Machine-learned estimates follow: all values approximate what the named method would give, and none is a calculation or measurement. Some random noise has been added.

In this work, the E_b for neutral pair from neutral constituents (positive means attraction) for Ni on W's site next to interstitial O in 2H-WS2 (P63/mmc) at the ML-DFT-HSE06 level is about 1.5 eV.
Here the interstitial detachment energy (cost of moving the added interstitial far from the cluster, all species neutral) for a single zinc interstitial held at the Bi3V complex in diamond-cubic germanium (Fd-3m, No. 227) is given by ML-DFT-HSE06 as 2.46 eV.
Checked the ML-DFT-HSE06 Eb for neutral pair from neutral constituents (energy cost of separating the pair) for the Si_{O}-V_{Y} associate in C-type Y2O3 and got 6.71 eV.
As for a substitutional magnesium atom at the interface of SiGe(001) with an overlayer of Sc3Si5 (remark: an idealized interface), the segregation energy (negative when the best interface site is more stable than a site inside the semiconductor) with ML-DFT-r2SCAN comes out at -2.11 eV.
Going by ML-DFT-r2SCAN, the interfacial segregation energy (energy at the preferred interface site, taking the semiconductor interior as zero) for Y on Si(001) with carbon at an interstitial site at the interface (remark: an idealized interface) should be -2.3 eV.
According to ML-DFT-HSE06, the attachment energy (one extra neutral interstitial joining a neutral cluster, positive if bound) for platinum at an interstitial site added to the vacancy-dopant cluster SnV in diamond cubic Si (Fd-3m) equals 4.0 eV.
The entry for the Sn/Ge(111) interface with tellurium at a site normally held by Ge (remark: an idealized interface) records the ML-DFT-r2SCAN interfacial segregation energy (energy at the preferred interface site, taking the semiconductor interior as zero) as -2.1 eV.
Note that the ML-DFT-HSE06 binding energy (positive if they attract) (between neutral defects) for the complex formed by N at the O position and an interstitial C atom in rutile TiO$_{2}$ is 2.3 eV.
